# Approximate values from a learned model for materials that may not exist (not first-principles results)

Co3 Hf1 (space group Pm-3n), Co vacancy diffusion, path: the easiest / ML-r2SCAN on a learned potential's paths / E_m 0.86 eV
Mg3Sb2 (space group C2/m), Sb migration by the vacancy mechanism, charge: 1, path: the easiest / ML-r2SCAN on a learned potential's paths / E_m 1.03 eV
Nd2Si2O7 (neodymium pyrosilicate) (space group P41212), migration of the Si interstitial, ion charge: -1, path: the easiest / ML-r2SCAN on a learned potential's paths / E_m 1.20 eV
Mg4ZrSn3O12 (space group I4mm), Mg migration by the interstitial mechanism, charge: 2, path: the easiest / ML-r2SCAN on a learned potential's paths / E_m 1.40 eV
Ga1 Hg1 S1 Sb1 (space group R3m), Hg vacancy diffusion, ion charge: 2, path: the easiest / ML-HSE06 on a learned potential's paths / E_m 0.72 eV
GdNiO3 (space group Pnma), O migration by the vacancy mechanism, path: the easiest / ML-r2SCAN+U on a learned potential's paths / E_m 0.87 eV
Cs2 Pt3 S6 U1 (space group Fmmm), Cs vacancy diffusion, ion charge: 1, path: the easiest / ML-r2SCAN on a learned potential's paths / E_m 0.75 eV
Ba2 Cs2 O3 S3 U1 (space group C2/m), Ba vacancy diffusion, ion charge: 3, path: the easiest / ML-HSE06 on a learned potential's paths / E_m 1.19 eV
SrCl2 (space group Fm-3m), Sr migration by the vacancy mechanism, charge: 2, path: the easiest / ML-r2SCAN on a learned potential's paths / E_m 1.43 eV
ilmenite-type calcium metastannate, Sn vacancy diffusion, ion charge: 2, path: the easiest / ML-r2SCAN on a learned potential's paths / E_m 2.04 eV
Mo1 Nb1 O10 Ta1 Ti1 (space group Cm), Ti vacancy diffusion, ion charge: 1, path: the easiest / ML-r2SCAN on a learned potential's paths / E_m 2.17 eV
Al7 Fe1 Ge3 La3 Se10 (space group P63), Fe vacancy diffusion, ion charge: 2, path: the easiest / ML-r2SCAN on a learned potential's paths / E_m 1.53 eV
wurtz-stannite Cu2CdSiS4, migration of the Cu interstitial, ion charge: 1, path: the easiest / ML-HSE06 on a learned potential's paths / E_m 0.22 eV
Ag3 As1 Li6 P2 Se12 (space group Pmn21), Se vacancy diffusion, ion charge: -2, path: the easiest / ML-HSE06 on a learned potential's paths / E_m 0.76 eV
Ag2 Hg1 Se4 Si1 (space group Pc), Ag vacancy diffusion, ion charge: 1, path: the easiest / ML-r2SCAN on a learned potential's paths / E_m 0.38 eV
Br4 Cd1 Li1 Na1 (space group Imma), migration of the Li interstitial, ion charge: 1, path: the easiest / ML-HSE06 on a learned potential's paths / E_m 0.12 eV